Machine-learning estimates, not calculations

formula; symmetry; system; method; remark; result
α-quartz SiO2; #154; Ge_{Si}-Si_{i}; ML-estimated HSE06; shallow levels aren't counted; donor level (0/+1) above Ev 4.44 eV
wurtzite AlN; -; Mn_{i}-N_{i}; estimated HSE06; -; association energy (> 0 is attractive) for (Mn_{i}–N_{i})^•• formed from Mn_{i}^• + N_{i}^• 1.59 eV
anatase TiO2; I41/amd; W on Ti's site next to interstitial Li; estimated HSE06; -; association energy (> 0 is attractive) for (W_{Ti}–Li_{i})^•• formed from W_{Ti}^• + Li_{i}^• -0.09 eV
monoclinic ZrO2; P21/c; vacancy of O next to interstitial F; ML-HSE06; shallow levels aren't counted; double donor level (+1/+2) above Ev 0.55 eV
monoclinic HfO2; #14; Nb_{Hf}-Nb_{Hf}; ML-HSE06; -; association energy (> 0 is attractive) for (Nb_{Hf}–Nb_{Hf})′′ formed from Nb_{Hf}′ + Nb_{Hf}′ -0.09 eV
zinc-blende GaP; F-43m; Ta on Ga's site next to interstitial N; ML-HSE06; shallow levels aren't counted; donor level (0/+1) above Ev 1.28 eV
h-BN; -; P_{N}-Li_{i}; ML-HSE06; shallow levels aren't counted; transition level (-1/+1) above Ev 3.91 eV
zincblende SiGe; #216; C_{Si}-Ga_{Si}, ordered alloy; ML-predicted HSE06; -; association energy (> 0 is attractive) for n-type limit, EF = Ec 0.09 eV
MgO; #225; Sc_{Mg}-Ni_{i}; estimated HSE06; shallow levels aren't counted; donor level (0/+1) above Ev 6.02 eV
diamond-cubic Ge; -; Co_{i}-Cu_{i}; estimated HSE06; -; association energy (> 0 is attractive) for (Co_{i}–Cu_{i})^× formed from Co_{i}^• + Cu_{i}^• + 2 e⁻ 0.07 eV
diamond cubic Si; Fd-3m; C on Si's site next to W on Si's site; ML-HSE06; -; association energy (> 0 is attractive) for EF = Ev + Eg/2 0.3 eV
ZnS; F-43m; vanadium migration by the interstitial mechanism, zinc-blende, charge +2; ML-r2SCAN; -; migration barrier 1.19 eV
4H-SiC; #186; Cl_{C}-Sc_{Si}; ML-predicted HSE06; shallow levels aren't counted; double acceptor level (-2/-1) above Ev 3.11 eV
zincblende InP; -; O_{P}-v_{In}; surrogate HSE06; -; association energy (> 0 is attractive) for (O_{P}–v_{In})′′ formed from O_{P}^• + v_{In}′′′ 1.96 eV
rutile SnO2; P42/mnm; Ba on Sn's site next to a vacancy of Sn; ML-HSE06; -; association energy (> 0 is attractive) for (Ba_{Sn}–v_{Sn})^• formed from Ba_{Sn}^• + v_{Sn}^× 3.49 eV
HfZrO4; #7; Al_{Hf}-Sr_{Hf}, ordered alloy; ML-HSE06; -; association energy (> 0 is attractive) for neutral pair from neutral constituents 1.42 eV
wurtzite ZnO; -; v_{O}-Fe_{i}; surrogate HSE06; -; association energy (> 0 is attractive) for (v_{O}–Fe_{i})^× formed from v_{O}^× + Fe_{i}^× 0.55 eV
α-Al2O3; #167; Re_{Al}-Si_{Al}; ML-HSE06; -; association energy (> 0 is attractive) for (Re_{Al}–Si_{Al})′′ formed from Re_{Al}′ + Si_{Al}′ 1.17 eV
monoclinic Ga2O3; -; Mo_{Ga}-F_{i}; ML-predicted HSE06; -; association energy (> 0 is attractive) for (Mo_{Ga}–F_{i})^× formed from Mo_{Ga}^• + F_{i}′ 0.76 eV
hexagonal La2O3; P-3m1; C on La's site next to N on O's site; ML-predicted HSE06; shallow levels aren't counted; transition level (0/+3) above Ev 2.18 eV
Si2N2O; Cmc21; B on Si's site next to O on N's site; estimated HSE06; shallow levels aren't counted; transition level (-2/0) above Ev 6 eV
InGaZnO4; #10; F_{O}-Nb_{Zn}, ordered alloy; ML-predicted HSE06; shallow levels aren't counted; triple donor level (+2/+3) above Ev 2.26 eV
hexagonal GaN; -; Ca_{Ga}-Cu_{i}; surrogate HSE06; shallow levels aren't counted; donor level (0/+1) below Ec 2.02 eV
zincblende GaAs; -; Ta_{i} migration, q = +2; ML-predicted HSE06; -; migration barrier 1.9 eV